- LaGe (lanthanum monogermanide) (space group Pnma): ML-r2SCAN vibrational free energy F_vib at T = 600 K -207 meV atom⁻¹